MgHg₂CdTe₄ (I-42m), substitutional Pm on the Cd site (Pm(Cd))
functional: ML-DD-RSH-CAM
remark: further charges may be stable; 4f levels left out
E(+/0) - E_VBM: 1.40 eV

Ca2AlAsO6 (Ima2), As vacancy
functional: ML-r2SCAN with HSE06 band edges
remark: further charges may be stable
E(+/0) - E_VBM: 1.14 eV

AgMg2GaSe4 (I-42m), Ga vacancy
functional: ML-hybrid DFT (HSE06)
remark: further charges may be stable
E(+/0) - E_VBM: 0.81 eV

Ba₄LaO(InO₃)₃ (Cm), substitutional S on the O site (S(O))
functional: ML-DD-RSH-CAM
remark: further charges may be stable
E(+/0) - E_VBM: 1.29 eV

molybdenum sulfoselenide (P-3m1), substitutional Re on the Mo site (Re(Mo))
functional: ML-r2SCAN+rVV10 with HSE06 band edges
remark: further charges may be stable
E(+/0) - E_VBM: 0.95 eV

Mg2HgTe3 (Fdd2), interstitial Li
functional: ML-r2SCAN+rVV10 with HSE06 band edges
remark: further charges may be stable
E(+/0) - E_VBM: 2.02 eV

PtOF2 (Pca21), Zn on O's site
functional: ML-r2SCAN+rVV10 with HSE06 band edges
remark: further charges may be stable
E(+/0) - E_VBM: 0.81 eV

Be₃MoN₄ (P-43m), interstitial Mo (Moᵢ)
functional: ML-hybrid DFT (HSE06)
remark: further charges may be stable
E(+/0) - E_VBM: 3.06 eV

InGaP2 (I-42d), Si on Ga's site
functional: ML-hybrid DFT (HSE06)
remark: further charges may be stable
E(+/0) - E_VBM: 1.93 eV

MgBe₈P₆ (P2/m), P vacancy (V(P))
functional: ML-hybrid DFT (HSE06)
remark: further charges may be stable
E(+/0) - E_VBM: 1.26 eV

Ga7InSb8 (I-43m), interstitial Ga
functional: ML-hybrid DFT (HSE06)
remark: further charges may be stable
E(+/0) - E_VBM: 0.73 eV

CaNb₃O₈ (P2₁/c), substitutional Fe on the Ca site (Fe(Ca))
functional: ML-hybrid DFT (HSE06)
remark: further charges may be stable
E(+/0) - E_VBM: 0.36 eV

ordered In₀.₂₅Ga₀.₇₅Sb (P-43m), Sb vacancy (V(Sb))
functional: ML-hybrid DFT (HSE06)
remark: further charges may be stable
E(+/0) - E_VBM: 0.35 eV

strontium tin oxide (I4/mcm), substitutional Sb on the Sn site (Sb(Sn))
functional: ML-r2SCAN with HSE06 band edges
remark: further charges may be stable
E(+/0) - E_VBM: 3.47 eV

Na3SbO3 (#217), substitutional Ho on the Na site
functional: ML-r2SCAN with HSE06 band edges
remark: further charges may be stable; 4f levels left out
E(+/0) - E_VBM: 2.56 eV

Cs4SiTe4 (P-43n), Mg on Cs's site
functional: ML-DD-RSH-CAM
remark: further charges may be stable
E(+/0) - E_VBM: 2.46 eV

MgNb₂O₄ (P-3), interstitial Mg (Mgᵢ)
functional: ML-hybrid DFT (HSE06)
remark: further charges may be stable
E(+/0) - E_VBM: 1.37 eV

BaMg2P2 (P-3m1), Fe on Mg's site
functional: ML-r2SCAN+rVV10 with HSE06 band edges
remark: further charges may be stable
E(+/0) - E_VBM: 0.73 eV

Cd₂GeSiAs₄ (I-4), substitutional Ir on the Ge site (Ir(Ge))
functional: ML-r2SCAN+rVV10 with HSE06 band edges
remark: further charges may be stable
E(+/0) - E_VBM: 0.40 eV

AgGeTe₃ (Cc), Te vacancy (V(Te))
functional: ML-hybrid DFT (HSE06)
remark: further charges may be stable
E(+/0) - E_VBM: 0.15 eV

ordered Mg₀.₅Cd₀.₅Se (P3m1), substitutional vanadium on the Mg site
functional: ML-r2SCAN+rVV10 with HSE06 band edges
remark: further charges may be stable
E(+/0) - E_VBM: 1.53 eV

MgZn₂O₃ (Imm2), substitutional Ir on the Mg site (Ir(Mg))
functional: ML-r2SCAN with HSE06 band edges
remark: further charges may be stable
E(+/0) - E_VBM: 2.37 eV

Y₃Au₃Sb₄ (I-43d), interstitial Sb (Sbᵢ)
functional: ML-r2SCAN with HSE06 band edges
remark: further charges may be stable
E(+/0) - E_VBM: 0.91 eV

BeSiNP (I2₁2₁2₁), substitutional O on the N site (O(N))
functional: ML-hybrid DFT (HSE06)
remark: further charges may be stable
E(+/0) - E_VBM: 2.21 eV

LaCuSnS₃ (P2₁/m), substitutional Cr on the Cu site (Cr(Cu))
functional: ML-hybrid DFT (HSE06)
remark: further charges may be stable
E(+/0) - E_VBM: 1.12 eV

ZnBeGe₂N₄ (I-4), substitutional O on the N site (O(N))
functional: ML-DD-RSH-CAM
remark: further charges may be stable
E(+/0) - E_VBM: 3.86 eV

Rb3GePSe7 (P-1), As on Se's site
functional: ML-r2SCAN+rVV10 with HSE06 band edges
remark: further charges may be stable
E(+/0) - E_VBM: 0.63 eV

ordered Sc₀.₂₅Al₀.₇₅N (Cm), substitutional P on the N site (P(N))
functional: ML-r2SCAN with HSE06 band edges
remark: further charges may be stable
E(+/0) - E_VBM: 1.05 eV

MgZn₃TeS₃ (Cm), substitutional vanadium on the Zn site
functional: ML-DD-RSH-CAM
remark: further charges may be stable
E(+/0) - E_VBM: 1.34 eV

BaAgSF (P4/nmm), S vacancy (V(S))
functional: ML-DD-RSH-CAM
remark: further charges may be stable
E(+/0) - E_VBM: 1.46 eV

Cd₂Ge₂AsP₃ (C2), As vacancy (V(As))
functional: ML-hybrid DFT (HSE06)
remark: further charges may be stable
E(+/0) - E_VBM: 0.35 eV